{"compound": "Ni₃SiO₅", "space_group": "R3m, No. 160", "method": "ML-r2SCAN shifted to the HSE06 gap", "Abbe value": 34.8}
{"compound": "KEuCr₂O₈", "space_group": "P3̄m1, No. 164", "method": "ML-r2SCAN shifted to the HSE06 gap", "Abbe value": 17.6}
{"compound": "Cs₅Cd₃Bi₃H₁₂I₆Cl₁₈", "space_group": "P1̄, No. 2", "method": "ML-r2SCAN shifted to the HSE06 gap + spin-orbit coupling", "Abbe value": 9.1}
{"compound": "MnZnAg₆F₁₀", "space_group": "Fm3̄m, No. 225", "method": "ML-r2SCAN+U shifted to the HSE06 gap", "Abbe value": 22.5}
{"compound": "GaSnMoO₆", "space_group": "P4₂nm, No. 102", "method": "ML-r2SCAN+U shifted to the HSE06 gap", "Abbe value": 14.0}
{"compound": "C₁₁H₁₈As₂Sn", "space_group": "P1̄, No. 2", "method": "ML-r2SCAN+rVV10 shifted to the HSE06 gap", "Abbe value": 18.2}
{"compound": "Rb₃PO₃F₂", "space_group": "Fmm2, No. 42", "method": "ML-r2SCAN shifted to the HSE06 gap", "Abbe value": 84}
{"compound": "K4Ta2O7", "space_group": "C2/m", "method": "ML-r2SCAN shifted to the HSE06 gap", "Abbe value": 45.1}
{"compound": "Ba₃HgF₈", "space_group": "I4/mmm, No. 139", "method": "ML-r2SCAN shifted to the HSE06 gap + spin-orbit coupling", "Abbe value": 60.7}
{"compound": "Ra3TiS5", "space_group": "I4/mcm", "method": "ML-r2SCAN+rVV10 shifted to the HSE06 gap", "Abbe value": 10.3}
{"compound": "K2Ti2Cd2O7", "space_group": "P-3m1", "method": "ML-r2SCAN shifted to the HSE06 gap", "Abbe value": 30.5}
{"compound": "Rb₃TlCl₆", "space_group": "P2₁/c, No. 14", "method": "ML-r2SCAN shifted to the HSE06 gap + spin-orbit coupling", "Abbe value": 21.7}
{"compound": "CsCa₂Cl₅", "space_group": "Immm, No. 71", "method": "ML-r2SCAN+rVV10 shifted to the HSE06 gap", "Abbe value": 47.3}
{"compound": "VF₃", "space_group": "P1̄, No. 2", "method": "ML-r2SCAN+U+rVV10 shifted to the HSE06 gap", "Abbe value": 17.3}
{"compound": "RbC4O2F2H3S", "space_group": "C2/m", "method": "ML-r2SCAN shifted to the HSE06 gap", "Abbe value": 26.3}
{"compound": "Zn₂AlNbO₆", "space_group": "C2/c, No. 15", "method": "ML-r2SCAN shifted to the HSE06 gap", "Abbe value": 30.4}
{"compound": "BaY₆Si₃B₆O₂₄Br₂", "space_group": "P3m1, No. 156", "method": "ML-r2SCAN shifted to the HSE06 gap", "Abbe value": 54.2}
{"compound": "Sr₂AlO₃Br", "space_group": "R3, No. 146", "method": "ML-r2SCAN shifted to the HSE06 gap", "Abbe value": 45.3}
{"compound": "FrCsZn2Re2O2F10", "space_group": "Imma", "method": "ML-r2SCAN shifted to the HSE06 gap", "Abbe value": 24.3}
{"compound": "PbHf₃O₈", "space_group": "P2, No. 3", "method": "ML-r2SCAN shifted to the HSE06 gap", "Abbe value": 26.0}
{"compound": "LaPO3", "space_group": "P-1", "method": "ML-r2SCAN+U shifted to the HSE06 gap", "Abbe value": 35.3}
{"compound": "PuIn2CrF6", "space_group": "Pmmn", "method": "ML-r2SCAN+U shifted to the HSE06 gap", "Abbe value": 9.0}
{"compound": "MnTiO4", "space_group": "P21/c", "method": "ML-r2SCAN+U shifted to the HSE06 gap", "Abbe value": 10.3}
{"compound": "HgHf(SO₄)₃", "space_group": "R3c, No. 161", "method": "ML-r2SCAN+U shifted to the HSE06 gap", "Abbe value": 43.1}